Values estimated by a neural network for materials that may not exist.

(Ca,Ti)Ox-inserted amorphous SiO2/HfO2 (inserted cations: 50% Ca, 50% Ti) by ML-DFT-r2SCAN (remark: a learned potential made the glass; this method failed a lab check; the HfO2 is largely crystalline) -> gate threshold voltage shift -0.44 V
GaTl2Cl9 (space group C222_1) by ML-r2SCAN+D4 -> total (electronic + ionic) dielectric constant 7
In0.3125Al0.6875P0.0625Sb0.9375/Al0.3125Ga0.6875As0.625P0.375 on GaAs0.25Sb0.75(001) by ML-HSE06 with spin–orbit coupling (remark: this method failed a lab check) -> ΔEc (second layer relative to the first layer) -0.5 eV
Cs3Na9B4S12 (space group Cm) by ML-DFT-r2SCAN -> shear modulus μ 10 GPa
Pt3Si (space group Pnma) by ML-DFT-r2SCAN (remark: without LO-TO splitting) -> highest phonon wavenumber at q = 0 (without LO–TO splitting) 409 cm^-1
SnLa3Mg2O8 (space group C2/m) by ML-DFT-r2SCAN -> E_form -3.0 eV/atom
InScDyNdO6 (space group R3c) by ML-DFT-r2SCAN -> ε_elec from r2SCAN 4.3
Hg0.1875Zn0.75Cd0.0625Te/In0.0625Al0.4375Ga0.5Sb heterojunction on a (110) GaSb substrate by ML-HSE06 with spin–orbit coupling (remark: this method failed a lab check) -> ΔEc (second layer relative to the first layer) 0.1 eV
GaTi3 (space group Cmcm) by ML-DFT-r2SCAN -> predicted bandgap 0.0 eV
Zr0.37Te0.32Bi0.17Pb0.14O1.775 glass by ML-DFT-r2SCAN (remark: a learned potential made the glass) -> static relative permittivity 20
cubic CdS(110) on Rb2SnCl6(100) by ML-r2SCAN+rVV10 (remark: this method failed a lab check) -> separation work 0.3 J/m²
MgK2GeS4 (space group Pmn2_1), (011) facet, from the bulk band edges by ML-DFT-HSE06 -> E_vac − E_VBM 5.4 eV